Source of all values: a machine-learned model estimating the named method's output, not calculations or measurements. Some random noise has been added.

At the surrogate DFT-HSE06 level, the interstitial trapping energy for an extra Ni atom between lattice sites trapped by the dopant-decorated vacancy S2V in diamond-cubic Ge (Fd-3m) (remark: all defects neutral) is 2.4 eV.
System: an antimony atom occupying a nitrogen lattice site next to the sulfur interstitial (Sb_N–Sᵢ) in alpha-gallium(III) nitride; functional: surrogate DFT-HSE06; binding energy (positive if they attract) (between neutral defects): about 0.9 eV.
For the relaxed separation work for K(110)/Ti-terminated Ti2AlN(0001) (211 MAX structure) with 7.8 atoms of O per square nanometre between film and substrate (remark: this method has passed no lab check, and failed one on pairs that react), the surrogate r²SCAN+rVV10 value is 1.1 J/m².
Property: segregation energy; system: Te on the Si sublattice at the interface between Ta2Si and SiGe(100) (remark: an idealized interface); surrogate DFT-r2SCAN value: about -1.8 eV.
Here the total neutral-cluster binding energy for a single As2B2V defect in diamond cubic Si (Fd-3m) is given by surrogate DFT-HSE06 as about 4.8 eV.
Q: What is the surrogate DFT-HSE06 association energy (neutral defects, energy cost of separating the pair) for the N_As–Nb_i pair in cubic BAs? A: 2.48 eV.
If you need the pairing energy (positive = bound) for neutral pair from neutral constituents for the complex formed by Ca at a substitutional site and Sn at a substitutional site in Ge (germanium), surrogate DFT-HSE06 gives 0.28 eV.
Within surrogate DFT-HSE06, the pairing energy for neutral pair from neutral constituents (energy cost of separating the pair) for substitutional Y next to interstitial F in diamond-cubic germanium comes to 1.6 eV.
